# A fitted model's guesses

## rhombohedral CdMg6O7 (R-3m, no. 166)
ML-r2SCAN results
electronic permittivity by r2SCAN: 3.3

## cubic SnCo10B3 (Fm-3m, no. 225)
ML-r2SCAN results
plasma energy in r2SCAN: 2.5 eV